Rough figures, taken from calculations and perturbed at random

[approximate r2SCAN] α-quartz silica [P3_221, trigonal], S_i migration, -2 charge state: migration barrier (along [0 0 1]) = 0.59 eV
[approximate HSE06] bixbyite indium(III) oxide, substitutional Mo impurity at the In site paired with a substitutional N impurity at the O site (remark: the host may rearrange around Mo_In–N_O(+7); Mo_In–N_O(+7) may not be converged; the host may rearrange around Mo_In–N_O(+4)): transition level below conduction band (+7/+4) = 2.82 eV
[approximate HSE06] HfO2 [Pca21], Ti on Hf's site next to a vacancy of Hf (remark: Ti_Hf–v_Hf(-4) may not be converged; Ti_Hf–v_Hf can rearrange into a lower defect; v_Hf(-4) may not be converged; v_Hf can rearrange into a lower defect): binding energy (positive if they attract) (Ti_Hf(0) + v_Hf(-4) → Ti_Hf–v_Hf(-4)) = 0.44 eV
[approximate HSE06] zinc-blende gallium arsenide [F-43m, cubic], substitutional Si impurity at the As site paired with a substitutional Zn impurity at the Ga site: binding energy (positive if they attract) (between neutral defects) = -0.22 eV
[approximate HSE06] β-gallium(III) oxide [C2/m, monoclinic], substitutional Fe impurity at the Ga site paired with a substitutional Zr impurity at the Ga site: binding energy (positive if they attract) (Fe_Ga(-1) + Zr_Ga(+1) → Fe_Ga–Zr_Ga(0)) = 0.72 eV
[approximate HSE06] θ-aluminum oxide [C2/m, monoclinic], substitutional N impurity at the O site paired with a substitutional N impurity at the O site: binding energy (positive if they attract) (N_O(+1) + N_O(+1) → N_O–N_O(+2)) = 2.5 eV
[approximate HSE06] 4H-silicon carbide, substitutional Sc impurity at the Si site paired with H in an interstitial position (remark: at or just beyond a band edge in HSE06): transition level above valence band (+1/0) = 0.46 eV
[approximate HSE06] wurtzite gallium nitride [P6_3mc, hexagonal], substitutional C impurity at the Ga site paired with a substitutional C impurity at the Ga site: binding energy (positive if they attract) (C_Ga(+1) + C_Ga(+1) + 2 e⁻ → C_Ga–C_Ga(0)) = 1.98 eV
[approximate HSE06] C [Fd-3m], Al on C's site next to Sn on C's site: transition level above valence band (0/-1) = 3.2 eV
[approximate HSE06] zinc-blende CdTe [F-43m], In on Cd's site next to a vacancy of Te: binding energy (positive if they attract) (Fermi level at the conduction band's bottom) = 0.66 eV
[approximate HSE06] wurtzite aluminum nitride, substitutional C impurity at the N site paired with a substitutional Ga impurity at the Al site (remark: C_N–Ga_Al(+5) may not be converged; C_N(+5) may not be converged): binding energy (positive if they attract) (Fermi level at the valence band's top) = 1.14 eV
[approximate r2SCAN] Y2O3 [Ia-3], C migration by the interstitial mechanism, bixbyite, charge +4: migration barrier (in all three dimensions) = 2.1 eV
[approximate HSE06] alpha-quartz germania, substitutional Si impurity at the Ge site paired with a substitutional Si impurity at the Ge site: binding energy (positive if they attract) (Si_Ge(0) + Si_Ge(0) → Si_Ge–Si_Ge(0)) = -0.19 eV
[approximate HSE06] IGZO [P2/m, monoclinic], substitutional Sn impurity at the Ga site paired with interstitial O, atomically ordered alloy (remark: Sn_Ga–O_i(+1) is lower with its parts further apart): binding energy (positive if they attract) (Sn_Ga(+1) + O_i(0) → Sn_Ga–O_i(+1)) = 0.22 eV
[approximate HSE06] diamond cubic silicon [Fd-3m, cubic], Ga substitutional paired with H in an interstitial position: binding energy (positive if they attract) (Ga_Si(-1) + H_i(+1) → Ga_Si–H_i(0)) = 0.58 eV
[approximate HSE06] m-zirconium dioxide, substitutional Al impurity at the Zr site paired with a substitutional Si impurity at the Zr site (remark: the host may rearrange around Al_Zr–Si_Zr(+1)): transition level above valence band (+1/0) = 1.23 eV
[approximate r2SCAN] fcc platinum [Fm-3m, cubic], O_i migration: migration barrier (in all three dimensions) = 1.8 eV
[approximate HSE06] β-silicon nitride [P6_3/m, hexagonal], substitutional C impurity at the Si site paired with a substitutional Ti impurity at the Si site: binding energy (positive if they attract) (C_Si(0) + Ti_Si(0) → C_Si–Ti_Si(0)) = 0.48 eV
[approximate HSE06] zinc-blende aluminum arsenide [F-43m, cubic], vacant As site paired with H in an interstitial position: binding energy (positive if they attract) (v_As(-1) + H_i(-1) → v_As–H_i(-2)) = 0.54 eV
[approximate HSE06] cubic boron nitride, substitutional C impurity at the N site paired with a substitutional S impurity at the N site: transition level above valence band (+1/0) = 0.66 eV
[approximate HSE06] diamond-cubic germanium, Bi substitutional paired with a Bi substitutional: binding energy (positive if they attract) (Fermi level at the conduction band's bottom) = 0.77 eV
[approximate HSE06] ordered Hf0.5Zr0.5O2 [Pc, monoclinic], substitutional Mg impurity at the Hf site paired with a substitutional Ti impurity at the Hf site, atomically ordered alloy (remark: the host may rearrange around Mg_Hf–Ti_Hf(+2); the host may rearrange around Mg_Hf–Ti_Hf(+1)): transition level below conduction band (+2/+1) = 5.57 eV
[approximate HSE06] sinoite (disilicon dinitride oxide), vacant O site paired with H in an interstitial position: transition level above valence band (-1/-2) = 6.65 eV
[approximate r2SCAN] fcc aluminum [Fm-3m, cubic], Pt–vacancy pair moving on the Al sublattice: migration barrier (in all three dimensions) = 0.91 eV